ML-DFT-r2SCAN predicts that Y3Ni7Mn2 (R-3m) has a transverse sound velocity of 2.74 km s⁻¹.

ML-r2SCAN, against HSE06's band edges predicts that vanadium on the Zn site in Zn₃CrN₄ (Pmn2₁, orthorhombic) has an ionization energy of the deepest defect level, measured from the nearer band edge of 0.82 eV.

ML-r2SCAN+U gives copper(II) molybdate (CuMoO₄) (P2₁/c, monoclinic) a maximum magnetic moment on an individual atom of 0.71 Bohr magnetons.

ML-DFT-r2SCAN gives LaIrAl11 (R3m) a ρ_calc of 4.67 g/cm3.